Machine-learning estimates, not calculations

Within estimated r2SCAN+rVV10, the PdCoO2 (01-12)/LaCd (111) interface is found to have a work of separation per unit area of 2.84 J m⁻². the SmRh (111)/hexagonal La (0001) interface was studied in estimated r2SCAN+rVV10, where its work of separation per unit area equals 2.75 J m⁻². Within estimated r2SCAN+rVV10, Fm-3m NbC(100) on Pm-3m TiTc(110) is found to have a work of separation per unit area of 3.85 J m⁻². the Ac (111)/Co2MnGe (111) interface was studied in estimated r2SCAN+rVV10, where its work of separation per unit area equals 3.59 J m⁻². Within estimated r2SCAN+rVV10, I4/mcm V5Si3(101) on Fm-3m K2Pt(111) (remark: this method failed a lab check: work of separation) is found to have a work of separation per unit area of 1.67 J m⁻². Within estimated r2SCAN+rVV10, the tetragonal MoO2 (001)/NbIr (101) interface is found to have a work of separation per unit area of 3.23 J m⁻². the CoGa3 (100)/AgGaSe2 (101) interface was studied in estimated r2SCAN+rVV10 (remark: this method failed a lab check: work of separation), where its work of separation per unit area equals 1.28 J m⁻². the Ir (100)/rhombohedral GeTe (11-20) interface was studied in estimated r2SCAN+rVV10 (remark: this method failed a lab check: work of separation), where its work of separation per unit area equals 3.14 J m⁻². the Pt2B (0001)/HfGe2 (010) interface was studied in estimated r2SCAN+rVV10, where its work of separation per unit area equals 3.66 J m⁻². P-31c Ti3O(10-11) on Pnna GeAsSe(001) was studied in estimated r2SCAN+rVV10 (remark: this method failed a lab check: work of separation), where its work of separation per unit area equals 2.75 J m⁻². the SrNbO3 (010)/ZrSi (010) interface was studied in estimated r2SCAN+rVV10, where its work of separation per unit area equals 1.81 J m⁻². the body-centered cubic W (111)/K (111) interface was studied in estimated r2SCAN+rVV10, where its work of separation per unit area equals 1.25 J m⁻².